| Compound | Symmetry | System | Method | Remark | Result |
|---|---|---|---|---|---|
| Zn₃Rb₂SiP₄ | C222, No. 21 | - | ML-DFT-r2SCAN | - | ΔEf -0.5 eV per atom |
| Sc₀.₉La₀.₁O₀.₉₁N₀.₃₉ gate dielectric on 4H-SiC | - | - | ML-r2SCAN with hybrid band edges | a learned potential made the glass; this method failed a lab check | conduction-edge offset (Sc₀.₉La₀.₁O₀.₉₁N₀.₃₉ relative to 4H-SiC) 0.0 eV |
| SnSr₂Te₂S₂ | P2₁/m, No. 11 | - | ML-DFT-HSE06 | - | predicted bandgap energy 1.0 eV |
| Ca3Ni4Si4 | I-43m | - | ML-DFT-r2SCAN | - | shear modulus 54 GPa |
| NiRe on amorphous SiO2 | - | - | ML-DFT-r2SCAN | a learned potential made the glass | unrelaxed interfacial separation energy per unit area 0.8 J/m^2 |
| GaHF₄ | P2₁/m, No. 11 | - | ML-DFT-HSE06 | - | predicted bandgap energy 8.1 eV |
| ZnS | P6₃mc, No. 186 | Ag_Zn | an ML model of the study of a defect (r2SCAN, against HSE06's band edges, with one trapped carrier's self-interaction removed) | further charges may be stable | defect formation energy E_f (EF at midgap, most favorable chemical potentials) 0.2 eV |
| CrCa₅Si₂ | I4/mcm, No. 140 | - | ML-DFT-r2SCAN | - | ΔEf -0.3 eV per atom |
| BiCu₂V | Pmm2, No. 25 | - | ML-DFT-r2SCAN | - | bulk modulus B0 83 GPa |
| C₁₀H₁₁NO₂ | P-1, No. 2 | Oᵢ | ML-DFT-HSE06 | further charges may be stable | (+1/0) CTL above the VBM 0.4 eV |
| gallium nitride (100) (F-43m)/SiGe (100) (F-43m) heterojunction | - | - | ML-r2SCAN+rVV10 with HSE06 band edges | - | valence band offset of GaN with respect to SiGe -2.0 eV |
| Sr6In5 | C2221 | - | ML-DFT-r2SCAN | - | bulk modulus B0 26 GPa |
| Ca₃Yb₂Cu₇Ge₆Au₃ | I-4m2, No. 119 | - | ML-DFT-r2SCAN | - | ΔEf -0.5 eV per atom |
| MoZrO₅ gate dielectric on molybdenum disulfide monolayer | - | - | ML-r2SCAN with hybrid band edges | a learned potential made the glass; this method failed a lab check | conduction-edge offset (MoZrO₅ relative to MoS₂) 0.6 eV |
| Pd₂BaGe | Pmmn, No. 59 | (Pd_Ge + Ge_Pd) defect complex, charge: 0 | ML-DFT-r2SCAN | - | antisite pair formation energy (nearby sites) 1.3 eV |
| RbLiAg2Br4 | I222 | - | ML-r2SCAN+rVV10 | - | effective mass of electrons 0.4 m_e |
| Mn₄Zn₃NaHSi₈O₂₃ | P1, No. 1 | - | ML-r2SCAN+U | - | ΔEf -2.6 eV per atom |
| Tl3Sn on amorphous HfSiO4 with 2 O/nm² between them | - | - | ML-DFT-r2SCAN | a learned potential made the glass | unrelaxed interfacial separation energy per unit area 1.0 J/m^2 |
| Pd₃In₂Ca₈ (0001) surface | P-3m1, No. 164 | - | ML-DFT-r2SCAN | - | vacuum work function 2.9 eV |
| amorphous 38.7HfO₂-32.3TiO₂-16.1K₂O-12.9Al₂O₃ (mol%) | - | - | ML-r2SCAN+rVV10 | a learned potential made the glass | material density 5.1 g cm⁻³ |
| MgBr₂·H₂O | Pnma, No. 62 | (Mg_H + H_Mg) defect complex, charge: 0 | ML-DFT-r2SCAN | - | antisite pair formation energy (nearby sites) 1.8 eV |
| titanium disilicide (010) (C54 structure)/aluminum (001) interface | - | - | ML-r2SCAN+rVV10 | this method failed a lab check | ideal work of separation 2.4 J/m^2 |
| HgCe₄S₇ (010) surface | Cm, No. 8 | - | ML-r2SCAN+rVV10 | - | E_surf 0.8 J/m^2 |
| Sn₁₁Cu₄Te₁₃ | P-3m1, No. 164 | neutral V_Te, Te-rich conditions | ML-DFT-r2SCAN | - | formation energy E_f 1.6 eV |
| monolayer HfS2 on Zr(0001) | - | - | ML-r2SCAN+rVV10 with HSE06 band edges | this method failed a lab check | Schottky barrier height for electrons 0.5 eV |
| Al₄Mo₂Hf | I4/mmm, No. 139 | - | ML-DFT-r2SCAN | - | shear modulus 101 GPa |
| R-3m GeSb2Te4(0001) on P-3m1 HfS2(0001) | - | - | ML-r2SCAN+rVV10 with HSE06 band edges | - | valence band offset of GeSb₂Te₄ with respect to HfS₂ 1.7 eV |
| Ca5Hg4Pt2 | C2/c | (100) surface | ML-DFT-PBEsol | - | vacuum work function 3.1 eV |
| AlY₃Te₆ | I4₁/amd, No. 141 | - | ML-DFT-r2SCAN | - | hole eff. mass 0.6 m_e |
| Ta3Ti5Cu5Tc2O25 | P-1 | - | ML-r2SCAN+rVV10 | - | ΔEf -2.5 eV per atom |
| amorphous 39.9Ta₂O₅-60.1BaO (mol%) | - | - | ML-DFT-r2SCAN | a learned potential made the glass | static relative permittivity εr 14 |
| amorphous Co61B35Mo4 | - | - | ML-DFT-r2SCAN | a learned potential made the glass; the modulus is about 15% above a fully relaxed glass's | Young's modulus 218 GPa |